Calculated results with some random noise added

Calculations on the Si(Al)–V(La) center in rhombohedral perovskite lanthanum aluminate with approximate HSE06 (remark: at or just beyond a band edge in HSE06) yield a transition level below conduction band (-2/-4) of -0.66 eV.
With approximate HSE06, we obtain for the Lu(Hf)–Sn(Hf) center in baddeleyite-type hafnium oxide a transition level below conduction band (0/-1) of 5.1 eV.